Rough figures, taken from calculations and perturbed at random

## α-Al2O3, C on O's site next to Si on Al's site
approximate HSE06 results
E_C − ε(+1/0): 4.85 eV